## trigonal lanthanum oxysulfide (0001) with a tetragonal yttrium disilicide (001) overlayer
ML-r²SCAN+rVV10 results
remark: this method failed a lab check
interface separation energy: 0.98 J m⁻²

## I4/mmm Pt2Si(101) on P4/mmm NbRu(111)
ML-r²SCAN+rVV10 results
remark: this method failed a lab check
interface separation energy: 3.89 J m⁻²

## monoclinic arsenic telluride (201) with an orthorhombic Sr2SnS4 (100) overlayer
ML-r²SCAN+rVV10 results
remark: this method failed a lab check
interface separation energy: 0.30 J m⁻²

## tetragonal barium peroxide (001) with a cubic cesium tellurium bromide (100) overlayer
ML-r²SCAN+rVV10 results
remark: this method failed a lab check
interface separation energy: 0.21 J m⁻²